Estimates, from a fitted model

# ML-estimated band gap [electronvolts]; ML-estimated Debye temperature [K]; ML-estimated ΔH_f [eV/atom]; ML-estimated compression modulus [gigapascals]; ML-estimated average atomic volume [Å³/atom]
Ag$_{0.65}$Bi$_{0.3825}$Sb$_{0.0675}$I$_{2}$ = 1.7 108 -0.35 16 37
TlCu$_{3}$TiS$_{4}$ [P$\bar{4}$3m, no. 215] = 1.8 248 -0.73 51 21
KNd(BrO$_{3}$)$_{4}$ [P$\bar{1}$, no. 2] = 4.9 244 -0.70 28 16.2
thulium niobate = 4.9 428 -3.5 180 12.0
H$_{22}$C$_{22}$W$_{2}$O$_{2}$N$_{2}$ = 2.4 250 -0.01 12 10.2
Na$_{4}$GeS$_{4}$ = 3.3 277 -1.2 27 23
BiSCl$_{0.2}$I$_{0.8}$ = 1.6 142 -0.45 25 29
Cs2NbAuSe4 = 2.0 124 -1.0 17 34